Q: What does ML-r²SCAN give for HfTi2C3 (space group P-3m1)?
A: The bulk modulus B is 252 GPa.

Q: What does ML-r²SCAN give for BaY2Fe4Cu2N5 (space group P4)?
A: The bulk modulus B is 129 GPa.